These notes report only estimates from a machine-learned model of what the named methods would give, not calculations or measurements. Some random noise has been added.

For a system consisting of a film of Mg(0001) on Mo₂C(111) (ζ-Fe2N structure) with B at a coverage of 0.33 ML at the interface (remark: not checked against measurements), the ML-predicted r2SCAN meta-GGA relaxed separation work (lower of the values for leaving the impurity on the film or on the substrate) is 2.6 J m-2.
In the ML-predicted r2SCAN+rVV10 description of Rh(111) bonded to TiN(001) (rock salt structure) with 1.0e15 Cl atoms per square centimetre in between (remark: this method has passed no lab check, and failed one on pairs that react), the relaxed separation work is about 1.2 J m-2.
Using ML-predicted r2SCAN meta-GGA, we find that the best-site segregation energy (interface minus semiconductor interior) for one Te atom in place of a host Si atom at the buried interface of Ni₃Si (Cu3Au type)-covered SiGe(001) (remark: an idealized interface) is -2.4 eV.
Property: relaxed work of separation (impurity left on the energetically preferred surface); system: an overlayer of Cd(0001) on SnO(001) (litharge structure) with H at a dose of 8.7e14 cm^-2 at the buried interface (remark: this method failed a lab check: a work of adhesion's change between two substrates); ML-predicted r2SCAN+rVV10 value: about 0.4 J m-2.
Note on the Ga(010)/WSi-terminated W₅Si₃(110) (W5Si3 structure) interface after the addition of 4.0 O atoms per square nanometre (remark: this method has passed no lab check, and failed one on pairs that react): relaxed work of adhesion with ML-predicted r2SCAN+rVV10 is 2.4 J m-2.
As for an In substitutional paired with a Pd interstitial (In_Si–Pd_i) in diamond cubic silicon, the association energy (> 0 is attractive) for neutral defects with ML-predicted HSE06 hybrid DFT comes out at 1.3 eV.
In this work, the interfacial segregation energy (energy at the preferred interface site, taking the semiconductor interior as zero) for an extra Zn atom between lattice sites at an interface site in the YRh/Si(001) stack (remark: an idealized interface) at the ML-predicted r2SCAN meta-GGA level is -2.79 eV.
